Crystal	Space group	Method	Transverse elastic wave velocity v_t [km s⁻¹]
Ti2MgY	No. 99	ML-r²SCAN	2.85
Gd2Si2O7	C2/m	ML-r²SCAN	3.19
GaIn2Pd4La	No. 166	ML-r²SCAN	1.66
GaY2Se	No. 63	ML-r2SCAN+rVV10	2.95
SnMgSrSe4	No. 24	ML-r2SCAN+rVV10	1.95
PdIr3La2Ge4	No. 115	ML-r²SCAN	1.81
Ir2TiTaZrNd	No. 123	ML-r²SCAN	2.05
Au2AgGaYBa	No. 194	ML-r2SCAN+rVV10	1.54
SrGe3	I4/mmm	ML-r²SCAN	2.51
GaCaPt2	No. 194	ML-r²SCAN	2.01
TiGdTeF2	No. 129	ML-r2SCAN+rVV10	2.28
Ta4Ge3Bi4RuO24	No. 163	ML-r²SCAN	2.92
C10H6BrCrO2	P-1	ML-r2SCAN+rVV10	1.54
Sr3La8ScS2N2	P4/mmm	ML-r2SCAN+rVV10	2.24
Ni5Mg7Y	No. 44	ML-r²SCAN	2.99
Mo6MgO16	No. 10	ML-r2SCAN+U	3.61
Y2AuZn3Ga4	P-4m2	ML-r²SCAN	2.30
Sc3Pt2AgSn3	P-62m	ML-r²SCAN	2.27
ZnAg2Ba4	No. 139	ML-r²SCAN	1.41
BaNa3Zn7F21	I4/mcm	ML-r²SCAN	2.81
In2Y2Sr2N	No. 141	ML-r²SCAN	2.62
Al2Th3CaSr2As4P4	No. 143	ML-r2SCAN+rVV10	2.62
GaPt4Rb5	No. 123	ML-r²SCAN	1.25
Pt2Ti2Yb4S7O7	No. 149	ML-r²SCAN	2.43
Ag16Cu8Ti7ZrO32	No. 10	ML-r2SCAN+U	2.21
Sr2SiF8	No. 12	ML-r²SCAN	2.34
GaAl5Mg11	No. 139	ML-r²SCAN	3.32
Mg3Au4Ga7	C2/m	ML-r²SCAN	1.56
ZnTaScY	No. 216	ML-r²SCAN	2.34
Ga3Cu2Ti	No. 65	ML-r²SCAN	2.94
Ni5Ti6La2N2	No. 25	ML-r²SCAN	2.91
Rh2V6Mn2Ta4Ca13	No. 123	ML-r2SCAN+rVV10	2.28